A fitted model's guesses for possibly hypothetical materials:

[ML-r2SCAN] BaPbAs8O12F6 (space group P2/m, No. 10), (001) slab: VBM depth below vacuum = 6.27 eV